Estimates, from a fitted model

For each compound: ML-estimated point of fusion [kelvin]; ML-estimated incompressibility [GPa]; ML-estimated hardness [GPa]
Cl6F6 is 176 7.7 0.67
CaHo is 1241 26.9 0.474
VCrAg2P2S8 is 1100 37.7 2.48
PdC2F8 is 308 8.9 1.76
Tb6Ru2In (#71) is 1268 64 3.24
YSe5 is 887 28.4 1.31
BiLaHBr3Cl2 is 697 25.8 0.94
PrK3F6 is 1280 34.4 1.18